Machine-learning estimates, not calculations

According to ML-r2SCAN+rVV10, PbI2(0001) with a Ni3N(11-21) overlayer (remark: this method failed a lab check: work of separation) has a work of separation of 0.68 J/m².